# Machine-learning estimates for materials that may not exist (not calculations)

* YSc3O6 (space group Ia-3), Mg on Y's site: ML-HSE06 (remark: further charges may be stable) trap level Et − Ev (0/-1) 0.67 eV
* strontium niobium oxide (Sr4Nb2O9) (space group P63/m), Mn-on-Nb substitution: ML-HSE06 (remark: further charges may be stable) trap level Et − Ev (0/-1) 1.32 eV
* magnesium protactinium oxide (MgPa2O6) (space group Pnnm), Al-on-Mg substitution: ML-r2SCAN with HSE06 band edges (remark: further charges may be stable) trap level Et − Ev (0/-1) 4.36 eV
* HgZnSe2 (space group Pna21), Zn vacancy: ML-r2SCAN+rVV10 with HSE06 band edges (remark: further charges may be stable) trap level Et − Ev (0/-1) 0.38 eV